Surrogate-model predictions for known or invented materials (not first-principles results)

## Ti3Mn18Co3Pd2Au3 [P21/c]
ML-r2SCAN results
plasmonic quality −ε1/ε2 at 633 nm: 0.0

## Ba4Ca8Ir3Pd6 [R-3m]
ML-r2SCAN results
interband ε2 (1.25 eV): 21

## DyTa2Al3Sn2O15 [I-42d]
ML-r2SCAN results
hole Frohlich coupling: 6

## Ti4Ga2Ir3Rh3 [P-31m]
ML-r2SCAN results
reflectance (650 nm): 50 %

## TbMgPd [Pnma]
ML-r2SCAN results
elastic constant (C33): 102 GPa

## SnPtPO6 [P42nm]
ML-r2SCAN+U results
electron mass (along c): 2.0 m_e

## Ag2GaBSe4 [I-4]
ML-r2SCAN results
highest polar longitudinal frequency: 549 cm-1

## InAl4Sb5 [Imm2], Sn on the In site (Sn_In)
ML-r2SCAN+rVV10 with HSE06 band edges results
remark: further charges may be stable
transition level below conduction band (0/-1): 0.2 eV

## BaMgRhGa2 [P4/mmm]
ML-r2SCAN results
lowest plasmon: 12 eV

## Tl2YP2S7 [C2/c]
ML-r2SCAN+rVV10 results
distance to the next conduction band: 0.1 eV

## La5Pt2In [I4/mcm]
ML-r2SCAN results
reflectance (650 nm): 62 %

## olivine-type Mg2GeS4, Pm on the Ge site (Pm_Ge)
ML-DD-RSH-CAM results
remark: further charges may be stable; 4f levels left out
transition level below conduction band (+1/0): 3.0 eV